{"compound": "LaCe₉Si₄", "space_group": "I4/mcm", "system": "Ce and Si on each other's sites, charge: 0", "method": "ML-r2SCAN", "formation energy of a close antisite pair [eV]": 1.86}
{"compound": "Rb₄PbBr₆", "space_group": "R3̄c", "system": "Rb and Pb on each other's sites, charge: 0", "method": "ML-r²SCAN+rVV10", "formation energy of a close antisite pair [eV]": 0.70}
{"compound": "Cu₆ZnSn", "space_group": "P2₁/m", "system": "Sn and Zn on each other's sites, charge: 0", "method": "ML-r2SCAN", "formation energy of a close antisite pair [eV]": 0.09}
{"compound": "NiZnSn", "space_group": "F4̄3m", "system": "Sn and Zn on each other's sites, charge: 0", "method": "ML-r2SCAN", "formation energy of a close antisite pair [eV]": 0.63}